V2B3 contact to AlSb (110) by ML-r2SCAN with HSE06 band edges (remark: this method failed a lab check) => electron Schottky barrier 0.8 eV
Cd0.1875Mg0.8125Te/Cd0.875Mg0.125Te heterojunction (substrate: Hg0.4375Zn0.5625Te(001)) by ML-HSE06+SOC (remark: this method failed a lab check) => conduction band lineup (Cd0.875Mg0.125Te measured from Cd0.1875Mg0.8125Te) -0.7 eV
P63/mmc Mg(0001) on Pm-3m PrCd(100) by ML-r2SCAN+rVV10 (remark: this method failed a lab check) => work of separation W_sep 1.6 J/m^2
Sr6Ca6Mg3Sb10 (space group P-6c2, #188) by ML-r2SCAN+rVV10 (remark: without LO-TO splitting) => highest optical phonon frequency at Γ 289 cm⁻¹